Approximate values: calculated results with some random noise added.

System: As on Ge's site next to F on O's site in rutile GeO2 (P42/mnm); functional: approximate DFT (r2SCAN); lowest energy found relative to the nearest pair (charge +2, 3.93 Å apart): about -0.45 eV.
For diffusion of Zn-site Be via Zn vacancies in hexagonal ZnO (P63mc, wurtzite, q=-2), we find the approximate hybrid DFT (HSE06) top of the highest hop in which the guest moves to be about 1.6 eV.
Checked the approximate r²SCAN+rVV10 work of separation for the cubic Dy2O3(110)/cubic CdF2(110) interface and got 1.6 J/m².
Modelling K interstitial migration in cubic BN (F-43m, zinc-blende, q=+1) with approximate DFT (r2SCAN), one finds that the migration barrier (in all three dimensions) is 1.59 eV.
Note on substitutional Mg on the Al, Ga or In site at the In0.5Al0.5P/In0.5Ga0.5P(001) heterointerface (1.55 × 10¹⁴ atoms per square centimeter): energy relative to the main interface site (in place of Ga, in the second atomic layer of In0.5Ga0.5P) with approximate hybrid DFT (HSE06) is 0.0 eV.
